All values below are estimates from a machine-learned model of what the named method would give, not calculations or measurements. Some random noise has been added.

Note on an interface between Sr (fcc) and Si(001) containing P at a site normally held by Si (remark: an idealized interface): energy of segregation (dopant at the optimal interface site minus dopant in the semiconductor) with ML-predicted r2SCAN is -1.38 eV.
The segregation energy that ML-predicted r2SCAN assigns to a single Ru interstitial at the junction of amorphous SnO2 and Si(001) (remark: an idealized interface; a learned potential made the glass) is -0.73 eV.
With ML-predicted r2SCAN, the segregation energy (minimum dopant energy over interface sites minus its energy within the semiconductor) for one N atom in place of a host Ge atom at the buried interface of ZrSi2-covered Ge(110) (remark: an idealized interface) is about -2.5 eV.
Within ML-predicted r2SCAN, the segregation energy (minimum dopant energy over interface sites minus its energy within the semiconductor) for Al on Ge(111) with the Ru interstitial at the interface (remark: an idealized interface) comes to -3.5 eV.
ML-predicted r2SCAN puts the segregation energy (dopant energy at the best interface site minus that inside the semiconductor) for the Sc_i defect at the interface that Si(001) forms with NbCo2Ga (remark: an idealized interface) at about -3.9 eV.
At the ML-predicted r2SCAN level, the interface segregation energy (referenced to the dopant inside the semiconductor, negative if the best interface site attracts it) for a single N interstitial at the interface that SiGe3(001) forms with amorphous Hf0.7Ga0.3O1.85 (remark: an idealized interface; a learned potential made the glass) is -2.1 eV.
The ML-predicted r2SCAN result for the interfacial segregation energy of the Cu interstitial in the interfacial region of ZrH (relaxed from COD 1540981)/Si(110) (remark: an idealized interface) is -1.6 eV.
What does ML-predicted r2SCAN give for the interface segregation energy (lowest-energy interface site minus semiconductor bulk site) of a substitutional Ga atom sitting between the YGa2 film and the Si(111) surface (remark: an idealized interface)? -1.33 eV.
For reference, the ML-predicted r2SCAN interface segregation energy for substitutional Se placed at the Pt-on-Ge(110) interface (remark: an idealized interface) is -2.3 eV.
Turning to an extra Zn atom between lattice sites sitting between the Ca film and the Si(001) surface (remark: an idealized interface), the ML-predicted r2SCAN energy of segregation (dopant at the optimal interface site minus dopant in the semiconductor) amounts to -2.25 eV.
When Te on the Si sublattice at an interface site in the Pd2Ge/SiGe(001) stack (remark: an idealized interface) is treated with ML-predicted r2SCAN, the best-site segregation energy is -2.20 eV.
The ML-predicted r2SCAN value of the energy of segregation (dopant at the optimal interface site minus dopant in the semiconductor) for an extra Na atom between lattice sites sitting between the Pd film and the SiGe(001) surface (remark: an idealized interface) is -1.90 eV.
The segregation energy per dopant atom for S on a host lattice site at the interface of amorphous Ti0.8Si0.2O2 on SiGe(001) (remark: an idealized interface; a learned potential made the glass), according to ML-predicted r2SCAN, is about -1.0 eV.
This section concerns a substitutional Al atom at the interface that Si(001) forms with Ni3Ge (remark: an idealized interface), whose interface segregation energy in ML-predicted r2SCAN is -1.33 eV.
For substitutional Be in the interfacial region of PdGa5/Si(110) (remark: an idealized interface), the ML-predicted r2SCAN solute segregation energy (energy with the dopant at its preferred interface site less that with it in the semiconductor) is -1.9 eV.
Modelling one vanadium atom in an interstitial position at the junction of TaB2 and SiGe(110) (remark: an idealized interface) with ML-predicted r2SCAN, one finds that the segregation energy (minimum dopant energy over interface sites minus its energy within the semiconductor) is about -2.73 eV.
The predicted interface segregation energy (lowest-energy interface site minus semiconductor bulk site) for substitutional Zn on the Si site at the plane of contact between amorphous SnO2 and Si(001) (remark: an idealized interface; a learned potential made the glass), using ML-predicted r2SCAN, is -1.4 eV.
